Properties predicted by machine learning for materials that may not exist:

Within ML-r²SCAN+rVV10, monoclinic Rb4As2S5 (Cm) is found to have a phonon free energy at 298 K of -45 meV per atom.
Within ML-DFT-r2SCAN, tetragonal Hf3RhPd2 (P4/mmm) is found to have an ε2 at 5 eV excluding the intraband (Drude) term of 12.8.
Within ML-DFT-r2SCAN, NbRh4Ge2 (Pnma) is found to have a K of 227 GPa.
Within ML-DFT-r2SCAN, orthorhombic Nb19SnC3 (Imm2) is found to have a minimum unscreened ħω_p over polarizations of 2.12 eV.